Every entry in this file is a machine-learned estimate of what the listed functional would return, not a calculated or measured result. Some random noise has been added.

Note that the surrogate HSE06 pairing energy (neutral pair from neutral constituents, positive = bound) for the F interstitial neighboring F at the Se position in 2H-tungsten diselenide is 1.8 eV.
With surrogate HSE06, the complex binding energy (neutral defects, positive means attraction) for a pair made of Cu incorporated on the Mg sublattice and a B interstitial defect (Cu_Mg–B_i) in B1 MgO is 5.74 eV.
Question: For substitutional antimony on the arsenic site complexed with the oxygen interstitial in CuAu-I ordered InGaAs₂ (No. 115, ordered alloy), what is the binding energy (positive if they attract) (between neutral defects) in surrogate HSE06? Answer: about 0.52 eV.
Going by surrogate HSE06, the association energy for neutral defects (energy released on pairing) for the V_Mg–C_O complex in magnesium monoxide (MgO) should be -0.16 eV.
For C on O's site next to Se on O's site in wurtzite ZnO (P63mc), surrogate HSE06 gives the binding energy (positive if they attract) (between neutral defects) as 0.3 eV.
Our surrogate HSE06 estimate of the Eb (energy released on pairing) for neutral pair from neutral constituents for a vacancy of Ti next to Mn on Ti's site in anatase TiO2 (I41/amd) is 1.2 eV.
Method: surrogate HSE06; property: pair binding energy (positive if bound) for neutral pair from neutral constituents; structure: the Bi-Cu pair (Bi$_\text{C}$–Cu$_\text{i}$) in zinc-blende SiC; value: -0.1 eV.
For reference, the surrogate HSE06 complex binding energy (neutral defects, > 0 is attractive) for a Mn interstitial defect next to a Li interstitial defect in GaAs is about 0.6 eV.
For a complex of bismuth substituting for oxygen and chlorine in an interstitial position in bromellite (BeO), the binding energy (positive if they attract) (between neutral defects) expected from surrogate HSE06 is about 0.4 eV.
The table lists the surrogate HSE06 association energy for neutral defects (energy released on pairing) for N on O's site next to interstitial Na in rutile TiO2 (P42/mnm) as 2.5 eV.
According to surrogate HSE06, the binding energy (positive if they attract) (between neutral defects) for a hydrogen dopant on an oxygen site neighboring a bismuth dopant on an indium site in monoclinic InGaZnO4 (indium gallium zinc oxide) (#10, ordered alloy) equals about 1.79 eV.
For interstitial Cr next to interstitial Sc in ZrSiO4 (I41/amd), the binding energy Eb for neutral defects (positive means attraction) expected from surrogate HSE06 is 0.4 eV.
In surrogate HSE06, the association energy (positive means attraction) for neutral pair from neutral constituents associated with Mn(i)-Cr(Cu) in Cu2O (Pn-3m) is 2.8 eV.
Applied to Ba on Si's site next to interstitial Au in α-quartz SiO2 (P3221), surrogate HSE06 gives the E$_b$ (isolated defects minus complex) for neutral defects as about 3.9 eV.
Property: complex binding energy for neutral pair from neutral constituents (positive = bound); system: the complex formed by a vanadium interstitial and a Sb-for-Al substitution in zinc blende AlAs; surrogate HSE06 value: 1.1 eV.
We consider the H–Ni complex (H_{i}–Ni_{i}) in zinc-blende BN, for which the surrogate HSE06 pair binding energy for neutral pair from neutral constituents (positive = bound) is 2.7 eV.
